Neural-network predictions for known or invented materials:

Within ML-DFT (r2SCAN), In4CON2 [I4/mmm] is found to have a 66 component of the elastic stiffness tensor in Voigt notation of 95.4 GPa.
Sr2GeSe4 (010) [Ama2] grown on Cu2GeS3 (010) [Cc] was studied in ML-r2SCAN+rVV10, where its shortest distance across the interface equals 2.44 Å.
Within ML-r2SCAN+rVV10, rhombohedral NaSbTe2 [R-3m, #166] is found to have a vibrational Helmholtz energy A_vib at 100 K of 8.8 meV/atom.
Within ML-r2SCAN+rVV10, trigonal Cd3MgBr8 [P-3m1, #164] (temp. 300 K) is found to have a lattice thermal conductivity of 1.42 W/m-K.